| compound | symmetry | case | theory | remark | result |
|---|---|---|---|---|---|
| niobium disulfide/monolayer zirconium nitride chloride contact | - | - | ML-r2SCAN+rVV10 | - | W<sub>ad</sub> (unrelaxed) 0.24 J/m² |
| two-layer TiTeS slab | - | - | ML-r2SCAN+rVV10 | this method failed a lab check | work of separation W<sub>sep</sub> 0.319 J/m² |
| W<sub>0.25</sub>Si<sub>0.32</sub>S<sub>0.43</sub> glass | - | - | ML-r2SCAN+rVV10 | a learned potential made the glass | tensile modulus 56 GPa |
| Mg3PtAg2 | P4/mmm | - | ML-DFT (r2SCAN) | - | ħω_p 7.43 eV |
| germanium dioxide (110) (P4<sub>2</sub>/mnm) on top of trinickel silicide (111) (Pm-3m), coincidence cell 2 | - | - | ML-r2SCAN+rVV10 | this method failed a lab check | W<sub>sep</sub> 1.63 J/m² |
| AgBS<sub>2</sub> | Pna2<sub>1</sub>, #33 | antisite Ag on the B sublattice | ML-r2SCAN with HSE06 band edges | further charges may be stable | trap level E<sub>t</sub> − E<sub>v</sub> (0/-1) 0.80 eV |
| silicon nitride (0001) (P6<sub>3</sub>/m) covered by PtSn<sub>2</sub>(110) (Fm-3m) | - | - | ML-r2SCAN+rVV10 with HSE06 band edges | this method failed a lab check | E<sub>c</sub> − E<sub>F</sub> at the interface 4.51 eV |
| largely disordered NbZr/zirconia gate stack | - | - | ML-DFT (r2SCAN) | a learned potential made the glass | W<sub>sep</sub> (unrelaxed) 4.19 J/m² |
| ZrMoBC | Cmcm | (100) surface | ML-RPBE | - | surface energy γ 2.43 J/m² |
| Si<sub>0.35</sub>Ga<sub>0.35</sub>Al<sub>0.15</sub>Zr<sub>0.15</sub>O<sub>1.75</sub> glass | - | - | ML-DFT (r2SCAN) | a learned potential made the glass | dielectric constant κ (static) 8.6 |
| Au<sub>2</sub>ZnAlSe<sub>4</sub> | Imm2, #44 | (100) face | ML-r2SCAN+rVV10 | - | surface energy γ 0.41 J/m² |
| nickel aluminum chloride (Ni7AlCl12) | R3 | neutral Cl vacancy (V_Cl), μ_Cl at the Cl-rich limit | ML-DFT (r2SCAN) | - | defect formation enthalpy ΔH<sub>f</sub> 2.94 eV |
| amorphous La37Zn32B31 oxide | - | - | ML-r2SCAN+rVV10 | a learned potential made the glass | ΔE<sub>form</sub> -2.81 eV/atom |
| GeTaO<sub>x</sub>N<sub>y</sub> glass (Ge:Ta = 68:32, O:N = 69:31) | - | - | ML-r2SCAN+rVV10 | a learned potential made the glass | mass per unit volume 5.83 g/cm3 |
| C<sub>2</sub>H<sub>2</sub>S<sub>4</sub> | P2<sub>1</sub>/c, #14 | - | ML-r2SCAN+rVV10 | - | effective mass of electrons 1.77 m_0 |
| K2Li6TiGeO8 | Cm | (100) surface, from the bulk band edges | ML-hybrid DFT (HSE06) | - | IP 5.18 eV |